compound & space group & case & functional & remark & (+1/0) defect level below the bottom of the conduction band [eV] \\
\hline
trigonal tin diselenide & No. 164 & I replacing Se (I_Se) & ML-DFT-HSE06 & further charges may be stable & 0.00 \\
cubic Ag₃VS₄ & No. 215 & native Ag interstitial (Agᵢ) & ML-r²SCAN with HSE06 band edges & further charges may be stable & 0.81 \\
orthorhombic ZrGeTe₄ & No. 36 & I replacing Te (I_Te) & ML-r²SCAN+rVV10 with HSE06 band edges & further charges may be stable & 0.03 \\
orthorhombic magnesium orthosilicate & No. 62 & I replacing O (I_O) & ML-DFT-HSE06 & further charges may be stable & 1.28 \\
Hf2N2Se & P63/mmc & C on N's site & ML-r²SCAN with HSE06 band edges & further charges may be stable & 1.35 \\
orthorhombic rhodium(III) oxide & No. 60 & interstitial H atom (Hᵢ) & ML-r²SCAN with HSE06 band edges & further charges may be stable & 0.33 \\
tetragonal BaAu₂Se₄ & No. 88 & missing Au atom (v_Au) & ML-r²SCAN with HSE06 band edges & further charges may be stable & 0.85 \\
trigonal GeSi₃O₈ & No. 154 & Sb replacing Ge (Sb_Ge) & ML-DFT-HSE06 & further charges may be stable & 3.31 \\
tetragonal MgP₂ & No. 96 & Ag replacing P (Ag_P) & ML-r²SCAN with HSE06 band edges & further charges may be stable & 1.63 \\
tetragonal AGSe & No. 122 & native Se interstitial (Seᵢ) & ML-r²SCAN with HSE06 band edges & further charges may be stable & 1.14 \\
orthorhombic Mg₅Sc₂Sn₂Se₁₂ & No. 20 & Sc antisite on the Mg site (Sc_Mg) & ML-DFT-HSE06 & further charges may be stable & 0.07 \\
orthorhombic calcium imide & No. 62 & La replacing Ca (La_Ca) & ML-r²SCAN with HSE06 band edges & further charges may be stable & 0.14 \\